Surrogate-model predictions

- α-Al2O3 (R-3c), Cl on O's site next to interstitial Co: surrogate HSE06 (remark: shallow levels aren't counted) (3+/2+) thermodynamic transition level below the conduction band edge 5.25 eV
- 3C-silicon carbide (F-43m, #216), Sn interstitial migration, q=0: ML-predicted HSE06 migration barrier 2.27 eV
- monoclinic hafnia, defect pair of Hf-site Cd and Hf-site Sr: ML-estimated HSE06 binding energy E_b (positive if bound) for Fermi level at the conduction band minimum -0.66 eV
- wurtzite GaN (P63mc), Zr on Ga's site next to interstitial Li: ML-estimated HSE06 binding energy E_b (positive if bound) for neutral pair from neutral constituents -0.37 eV
- monoclinic zirconium dioxide, defect pair of O-site P and O-site Te: estimated HSE06 (remark: shallow levels aren't counted) (8+/7+) thermodynamic transition level above the valence band edge 0.24 eV